Estimates, from a fitted model

For each compound: ML-estimated melting point [K]; ML-estimated formation enthalpy [eV/atom]; ML-estimated volume per atom [Å³]
InTeF: 956 -1.39 24.4
Ba₂YGaS₅: 1622 -2.05 25.8
Ce₂₆In₉Ir₈: 1180 -0.66 28.2
SrAu₂Cl₈: 506 -1.03 27.7
HoS0.8415Se0.1485O0.006: 2440 -2.24 20.7
Cs2Tb2Se2N2O5: 1151 -1.90 20.5
Cs₆MgH₈: 662 -0.32 27.6
Cd₂IrO₄: 1491 -1.14 12.45
Ca₆Lu₃N₇: 1892 -1.38 16.49
Bi₂Rh₃PtSe: 1183 -0.29 19.04
TaBr₃: 888 -1.05 27.0
Yb₂₆Ru₈Pb₉: 1186 -0.52 26.6
IF: 352 -0.87 25.2
Cs₃PrI₆: 950 -1.75 51.4
HfNi5: 1737 -0.38 12.33
Sr₂H₃Br: 1193 -1.11 18.10
Cs₆La₂AuCl₁₅: 828 -2.14 34.8
BaPd₂N₉ [P6/mmm, no. 191]: 822 0.25 16.01
SbPt₃: 1454 -0.33 16.34
Mg2Mn3Al4Si7: 1278 -0.23 14.87
Ho₂₆Ru₈O₉: 1695 -1.51 19.77
Mn₂Si: 1528 -0.33 11.91
VTeO₈: 506 -1.04 16.08
TmScO3: 2396 -3.94 12.08